These calculated values have been blurred a little, so none is exact

Crystal & Symmetry & System & Theory & Remark & Result \\
\hline
SrTiO$_{3}$ & #140 & interstitial Si (Si$_{\mathrm{i}}$) diffusion, tetragonal, q=+4 & approximate HSE06 & - & energy barrier for three-dimensional migration 1.46 eV \\
Si$_{2}$N$_{2}$O & #36 & interstitial Ar (Ar$_{\mathrm{i}}$) diffusion, orthorhombic, q=0 & approximate r²SCAN & - & E$_{m}$ along [0 0 1] 0.26 eV \\
Y$_{3}$Al$_{5}$O$_{12}$ & #230 & interstitial Ta (Ta$_{\mathrm{i}}$) diffusion, garnet, q=+2, unpaired electrons: 1 & approximate r²SCAN & By the program's test, r2SCAN's top is a crossing of two electronic states, and not a smooth saddle & energy barrier for three-dimensional migration 1.86 eV \\
BN & #216 & interstitial Cl (Cl$_{\mathrm{i}}$) diffusion, zinc-blende, q=+1 & approximate HSE06 & - & energy barrier for three-dimensional migration 3.24 eV \\
SiC & #186 & migration of the Te$_{\mathrm{Si}}$–V$_{\mathrm{Si}}$ pair, 4H, q=-2 & approximate HSE06 & - & migration energy in the (0 0 1) plane 4.61 eV \\
ZnSe & #216 & interstitial Ru (Ru$_{\mathrm{i}}$) diffusion, zinc-blende, q=0, unpaired electrons: 2 & approximate r²SCAN & - & energy barrier for three-dimensional migration 0.92 eV \\
SiO$_{2}$ & #154 & interstitial K (K$_{\mathrm{i}}$) diffusion, α-quartz, q=+1 & approximate r²SCAN & - & E$_{m}$ along [0 0 1] 0.38 eV \\
BeO & #186 & interstitial Ta (Ta$_{\mathrm{i}}$) diffusion, wurtzite, q=+2, unpaired electrons: 1 & approximate r²SCAN & - & migration energy in the (0 0 1) plane 1.98 eV \\
Al$_{2}$O$_{3}$ & #167 & interstitial Co (Co$_{\mathrm{i}}$) diffusion, corundum, q=+3 & approximate r²SCAN & At the highest saddle the closed shell isn't the lowest electronic state; If the spin changes on the way, to 4 unpaired electrons, the barrier in r2SCAN in the smaller cell could be as low as 4.15 eV; If the spin changes on the way, to 2 unpaired electrons, the barrier in r2SCAN could be as low as 3.87 eV; If the spin changes on the way, to 2 unpaired electrons, the barrier in HSE06 could be as low as 3.60 eV & E$_{m}$ along [0 0 1] 4.59 eV \\
Y$_{2}$O$_{3}$ & #206 & interstitial Mo (Mo$_{\mathrm{i}}$) diffusion, bixbyite, q=+2, unpaired electrons: 2 & approximate r²SCAN & If the spin changes on the way, to 4 unpaired electrons, the barrier in r2SCAN could be as low as 2.21 eV; If the spin changes on the way, to 4 unpaired electrons, the barrier in HSE06 could be as low as 2.28 eV & energy barrier for three-dimensional migration 2.69 eV \\
CaF$_{2}$ & #225 & interstitial In (In$_{\mathrm{i}}$) diffusion, fluorite-type, q=+3 & approximate HSE06 & r2SCAN's barrier changed by -0.52 eV from the smaller supercell to the larger, so it may not be converged in the cell's size; In r2SCAN a form with the displaced host atom further from the guest, or the host further rearranged, lies up to 0.4 eV below the lowest compact form; The lowest form's or the saddle's largest moves, in the smaller cell and then in HSE06, add up to over 0.8 Å, so HSE06's value is less sure & energy barrier for three-dimensional migration 2.15 eV \\
BAs & #216 & interstitial vanadium diffusion, zinc-blende, q=0, unpaired electrons: 1 & approximate r²SCAN & If the spin changes on the way, to 3 unpaired electrons, the barrier in r2SCAN could be as low as 2.75 eV; If the spin changes on the way, to 3 unpaired electrons, the barrier in HSE06 could be as low as 2.60 eV & energy barrier for three-dimensional migration 2.96 eV \\